# Output of a DFT surrogate for real and hypothetical materials (not calculations)

ML-r2SCAN+rVV10 run on amorphous 43La2O3·42Bi2O3·15Ta2O5 (remark: a learned potential made the glass) finished: ΔE_f = -2.68 eV per atom
ML-r2SCAN run on Lu2RaSe4 (Pnma) finished: bulk modulus K = 56 GPa
ML-r2SCAN run on Zr (P63/mmc), Ni as a dilute alloying solute finished: heat of solution ΔH_sol from the pure element = 0.60 eV
ML-r2SCAN+rVV10 run on TlGe9Bi2Rh3PbSe12 (R-3m) finished: formation energy per atom = -0.39 eV per atom
ML-HSE06 run on ordered Ge0.5Si0.5Se2 (P-1) finished: predicted band-gap energy = 2.31 eV
ML-r2SCAN run on Ru6Sc12Sb (Im-3) finished: unscreened plasma frequency = 1.74 eV
ML-HSE06 + SOC run on SiGe (Ge content 84.375%)–Si heterointerface grown on GaAs(001) (remark: this method failed a lab check) finished: VBO (Si0.15625Ge0.84375 relative to Si) = 0.48 eV
ML-r2SCAN+rVV10 with HSE06 band edges run on Cmcm La3TaO7 (100)/Fm-3m KI (100) heterojunction finished: VBO (La3TaO7 relative to KI) = -0.10 eV
ML-r2SCAN with HSE06 band edges run on Sc3CoC4/AlAs (001) Schottky contact (remark: this method failed a lab check) finished: Schottky barrier Φ_n = 0.56 eV
ML-r2SCAN+rVV10 run on amorphous 66ZnO·19ZrO2·15MgO (remark: a learned potential made the glass) finished: ρ = 5.17 g cm⁻³
ML-r2SCAN run on TiZn2O4(2 1 0) surface (Pnma) finished: ionisation energy = 7.25 eV
ML-HSE06 with spin-orbit coupling where it matters, over all directions run on CeMgSbN (P4/nmm) finished: electron effective mass = 7.7 m0